Machine-learning estimates, not calculations

Fd-3m YIr2(100) on P21/m ZrTe3(001) by surrogate r2SCAN+rVV10 → ideal work of separation 1.81 J/m2
SrO(100) (Fm-3m) covered by BaTiF<sub>6</sub>(10-10) (R-3m) by surrogate r2SCAN+rVV10 → ideal work of separation 0.44 J/m2
Ta(110)–C-terminated tungsten carbide-structured WC(0001) interface by surrogate r2SCAN+rVV10 (remark: this method has passed no lab check, and failed one on pairs that react) → ideal work of separation 8.33 J/m2
Zn(10-10) (P6<sub>3</sub>/mmc) covered by HfRu(111) (Pm-3m) by surrogate r2SCAN+rVV10 → ideal work of separation 3.68 J/m2
Ni(111)–TaN-terminated ε-Fe2N-structured Ta<sub>2</sub>N(11−21) interface by surrogate r2SCAN+rVV10 (remark: this method has passed no lab check, and failed one on pairs that react) → ideal work of separation 4.48 J/m2
K<sub>2</sub>S<sub>3</sub>(100) (Cmc2<sub>1</sub>) covered by Yb<sub>3</sub>Si<sub>5</sub>(10-11) (P-62m) by surrogate r2SCAN+rVV10 (remark: this method failed a lab check: work of separation) → ideal work of separation 1.46 J/m2
Co<sub>2</sub>FeAl(111) (Fm-3m) covered by Ag(100) (Fm-3m) by surrogate r2SCAN+rVV10 → ideal work of separation 2.54 J/m2
P63/mmc La(0001) on C2/c Ta2O5(110) by surrogate r2SCAN+rVV10 (remark: this method failed a lab check: work of separation) → ideal work of separation 2.36 J/m2
LaOF(101) (P4/nmm) covered by Mg(0001) (P6<sub>3</sub>/mmc) by surrogate r2SCAN+rVV10 (remark: this method failed a lab check: work of separation) → ideal work of separation 0.61 J/m2
SrHg(100) (Pm-3m) covered by TiN(100) (Fm-3m) by surrogate r2SCAN+rVV10 → ideal work of separation 1.06 J/m2
R-3m HgIn(10-14) on C2/m As2Te3(001) by surrogate r2SCAN+rVV10 (remark: this method failed a lab check: work of separation) → ideal work of separation 0.67 J/m2
NiMnSb(111) (F-43m) covered by WC(11-20) (P-6m2) by surrogate r2SCAN+rVV10 → ideal work of separation 3.82 J/m2
SrZnO<sub>2</sub>(001) (Pnma) covered by LaCd(110) (Pm-3m) by surrogate r2SCAN+rVV10 (remark: this method failed a lab check: work of separation) → ideal work of separation 1.63 J/m2
R-3m KNdTe2(10-14) on Fm-3m K2Te(110) by surrogate r2SCAN+rVV10 → ideal work of separation 0.36 J/m2
Ca<sub>2</sub>Si(001) (Pnma) covered by TiGe<sub>2</sub>(111) (Fddd) by surrogate r2SCAN+rVV10 (remark: this method failed a lab check: work of separation) → ideal work of separation 1.58 J/m2
I4/m Nb5Se4(110) on P-3m1 PtSe2(0001) by surrogate r2SCAN+rVV10 → ideal work of separation 0.64 J/m2
SrIn<sub>2</sub>O<sub>4</sub>(100) (Pnma) covered by KLaO<sub>2</sub>(0001) (R-3m) by surrogate r2SCAN+rVV10 → ideal work of separation 1.16 J/m2
Sc(0001)–B-terminated aluminium diboride-structured NbB<sub>2</sub>(0001) interface by surrogate r2SCAN+rVV10 (remark: this method has passed no lab check, and failed one on pairs that react) → ideal work of separation 6.57 J/m2
TiSi(210) (Pnma) covered by TiGe<sub>2</sub>(111) (Fddd) by surrogate r2SCAN+rVV10 → ideal work of separation 2.49 J/m2
Na(100) (Im-3m) covered by LiGa(110) (Fd-3m) by surrogate r2SCAN+rVV10 → ideal work of separation 0.81 J/m2
CoGe<sub>2</sub>(110) (Cmce) covered by TbMg(110) (Pm-3m) by surrogate r2SCAN+rVV10 → ideal work of separation 2.88 J/m2
PtSi(100) (Pnma) covered by WP<sub>2</sub>(010) (Cmc2<sub>1</sub>) by surrogate r2SCAN+rVV10 → ideal work of separation 2.24 J/m2
Y(0001) on Mg-ended KMgF3(001) (cubic perovskite structure) by surrogate r2SCAN+rVV10 (remark: this method failed a lab check: a work of adhesion's change between two substrates) → ideal work of separation 0.64 J/m2
P3121 IrGe4(10-10) on Im-3m Li(110) by surrogate r2SCAN+rVV10 → ideal work of separation 2.08 J/m2
MoP(10-11) (P-6m2) covered by Ni<sub>5</sub>Ge<sub>3</sub>(100) (C2) by surrogate r2SCAN+rVV10 → ideal work of separation 3.72 J/m2
P4/mmm CoPt(101) on P63/mmc K3Bi(0001) by surrogate r2SCAN+rVV10 (remark: this method failed a lab check: work of separation) → ideal work of separation 1.1 J/m2
Pb(001)–wolframite-structured MgWO<sub>4</sub>(010) interface by surrogate r2SCAN+rVV10 (remark: this method failed a lab check: a work of adhesion's change between two substrates) → ideal work of separation 0.34 J/m2
CaZrO<sub>3</sub>(010) (Pnma) covered by SrMg(110) (Pm-3m) by surrogate r2SCAN+rVV10 (remark: this method failed a lab check: work of separation) → ideal work of separation 0.98 J/m2
MgTa<sub>2</sub>O<sub>6</sub>(100) (P4<sub>2</sub>/mnm) covered by LaSF(001) (P4/nmm) by surrogate r2SCAN+rVV10 → ideal work of separation 0.94 J/m2
P6/mmm ZrB2(11-20) on I41/amd TiO2(101) by surrogate r2SCAN+rVV10 (remark: this method failed a lab check: work of separation) → ideal work of separation 2.05 J/m2
P6/mmm ZrB2(0001) on Pm-3m ScPt3(111) by surrogate r2SCAN+rVV10 → ideal work of separation 5.01 J/m2
I41/amd WB(112) on Fd-3m Pd13Te3(100) by surrogate r2SCAN+rVV10 → ideal work of separation 3.72 J/m2